Machine-learning estimates, not calculations

At the ML-predicted HSE06 level, the P-on-O substitution immediately neighbouring substitutional Al on the Si site in Si2N2O (Cmc21) shows a binding energy (positive if they attract) (Fermi level at the conduction band's bottom) of -1.15 eV.